Output of a DFT surrogate for possibly hypothetical materials (not calculations).

amorphous Al87Se13 oxide
functional: an ML model of a learned potential
density: 3.16 g/cm3